ML estimates for possibly hypothetical materials (not first-principles results)

At the ML-r2SCAN meta-GGA level, tetragonal ordered ZnSn0.5Ge0.5P2 [I-4] shows an ε_∞ (r2SCAN) of 11. At the ML-HSE06 hybrid DFT level, triclinic F6 Hg1 O2 [P-1] shows a high-frequency dielectric constant of 2.8. According to ML-r2SCAN meta-GGA, tetragonal Al1 K1 Se2 [I4/mcm] has an ε_∞ (r2SCAN) of 4.3. At the ML-HSE06 hybrid DFT level, orthorhombic As3 Br18 Cs6 K1 Li2 [Imm2] shows a high-frequency dielectric constant of 3.6.